Task: estimate the ML-r²SCAN+rVV10 result for cubic TaN(100) grown on orthorhombic CaCl2(110) (remark: this method failed a lab check).
Answer: work of separation 0.56 J/m²

Task: estimate the ML-DFT (r2SCAN) result for Zr3Ta3Al2Ge7 [P4/mmm].
Answer: mean linear thermal expansion at 300 K 9.9 ppm/K

Q: What does ML-r²SCAN+rVV10 with HSE06 band edges give for Fm-3m CdF2(111) on P63mc BeO(11-20)?
A: The valence offset (film less substrate) is -1.60 eV.

Task: estimate the ML-DFT (r2SCAN) result for the (10-3) surface of USe2O7 [P-1].
Answer: ionization energy 7.68 eV

Task: estimate the ML-r²SCAN+rVV10 with HSE06 band edges result for a film of tetragonal ZnF2(110) on cubic InAs(110).
Answer: valence offset (film less substrate) -4.34 eV

Task: estimate the ML-DFT (r2SCAN) result for the AlAs(001)/NiGa interface.
Answer: interface energy 1.04 J/m²

Task: estimate the ML-DFT (r2SCAN) result for Au12Pd2Cu3ScMg [Pnma].
Answer: predicted band gap 0.00 eV

Q: What does ML-DFT (r2SCAN) give for silicon titanium oxide glass (Si0.6Ti0.4O2) (remark: a learned potential made the glass)?
A: The formation energy is -2.94 eV/atom.